| Crystal | Space group | System | Functional | Remark | Result |
|---|---|---|---|---|---|
| cubic CsCu | No. 225 | (110) face | ML-r²SCAN | - | surface energy per unit area 0.13 J/m2 |
| Cu3Al on HfO2 | - | - | ML-r²SCAN | a learned potential made the glass; this method failed a lab check | WF_eff 3.85 eV |